Estimated by a model fitted to DFT

Ag₂SiS₃(001) covered by cubic GeTe(100) | estimated r2SCAN+rVV10 | work of interfacial separation 0.37 J/m2
SnS₂(0001) covered by TmIn₃(110) | estimated r2SCAN+rVV10 (remark: this method failed a lab check: work of separation) | work of interfacial separation 1.39 J/m2
PtGe₂(010) covered by Ti₃Al(0001) | estimated r2SCAN+rVV10 | work of interfacial separation 3.24 J/m2
AlSb(100) covered by SrTl(100) | estimated r2SCAN+rVV10 (remark: this method failed a lab check: work of separation) | work of interfacial separation 1.73 J/m2